Q: What does ML-DFT (r2SCAN) give for ReZr₂CN in P4/nmm?
A: The intrinsic resistivity at 300 K is 17.5 μΩ-cm.

Q: What does ML-DFT (r2SCAN) give for Ta₆Hf₄Ca₃N₁₂ in P2₁/m?
A: The intrinsic resistivity at 300 K is 60 μΩ-cm.

Q: What does ML-DFT (r2SCAN) give for Y2Co3Ir in R-3m?
A: The intrinsic resistivity at 300 K is 37.1 μΩ-cm.

Task: estimate the ML-DFT (r2SCAN) result for Dy₂SiO in Cm.
Answer: intrinsic resistivity at 300 K 78 μΩ-cm

Task: estimate the ML-DFT (r2SCAN) result for HfSb₂ in Pm3̄.
Answer: intrinsic resistivity at 300 K 42.9 μΩ-cm

Q: What does ML-DFT (r2SCAN) give for Hf₂Ti₇Te₂Ru₈ in P1̄?
A: The intrinsic resistivity at 300 K is 33.1 μΩ-cm.

Q: What does ML-DFT (r2SCAN) give for AgZr₄Se₂ in I4/mmm?
A: The intrinsic resistivity at 300 K is 53 μΩ-cm.

Task: estimate the ML-DFT (r2SCAN) result for TaTi₂CsS₆ in P6₃/mcm.
Answer: intrinsic resistivity at 300 K 107 μΩ-cm

Q: What does ML-DFT (r2SCAN) give for Sn₄NbDy₃ in P6̄?
A: The intrinsic resistivity at 300 K is 59 μΩ-cm.

Q: What does ML-DFT-PBEsol give for Sc2AsTe in P63/mmc?
A: The intrinsic resistivity at 300 K is 24.7 μΩ-cm.

Q: What does ML-DFT (r2SCAN) give for Tm3N2S in P-3m1?
A: The intrinsic resistivity at 300 K is 18.9 μΩ-cm.

Q: What does ML-DFT (r2SCAN) give for TiMg₃Ac₆Te₆H₄ in P3m1?
A: The intrinsic resistivity at 300 K is 97 μΩ-cm.

Task: estimate the ML-DFT (r2SCAN) result for Rh₂Ni₄Cr₆N₃ in R3̄m.
Answer: intrinsic resistivity at 300 K 74 μΩ-cm

Q: What does ML-DFT (r2SCAN) give for Pt₂ZrP in Cmcm?
A: The intrinsic resistivity at 300 K is 55 μΩ-cm.

Q: What does ML-DFT (r2SCAN) give for Pt₂Cr₂C in P6₃/mmc?
A: The intrinsic resistivity at 300 K is 24.0 μΩ-cm.

Task: estimate the ML-DFT (r2SCAN) result for Ag₃Rh₂Ge in Fd3̄m.
Answer: intrinsic resistivity at 300 K 19.7 μΩ-cm

Task: estimate the ML-DFT (r2SCAN) result for GaLa₂O in P4/nmm.
Answer: intrinsic resistivity at 300 K 88 μΩ-cm

Task: estimate the ML-PBEsol with spin–orbit coupling result for NiPtLu in P6̄2m.
Answer: intrinsic resistivity at 300 K 34.5 μΩ-cm

Task: estimate the ML-PBEsol with spin–orbit coupling result for ZrScSe in Cmcm.
Answer: intrinsic resistivity at 300 K 55 μΩ-cm

Q: What does ML-DFT (r2SCAN) give for V8CN7 in Fm-3m?
A: The intrinsic resistivity at 300 K is 49 μΩ-cm.

Q: What does ML-DFT (r2SCAN) give for Mg₃Ni₂Y in P6/mmm?
A: The intrinsic resistivity at 300 K is 19.5 μΩ-cm.

Task: estimate the ML-DFT (r2SCAN) result for Li6YS8 in Fm-3m.
Answer: intrinsic resistivity at 300 K 65 μΩ-cm

Task: estimate the ML-DFT (r2SCAN) result for Cu₂Pt₅Zr in I4/mmm.
Answer: intrinsic resistivity at 300 K 18.3 μΩ-cm

Task: estimate the ML-DFT (r2SCAN) result for CuAl₄La in P6̄2m.
Answer: intrinsic resistivity at 300 K 27.2 μΩ-cm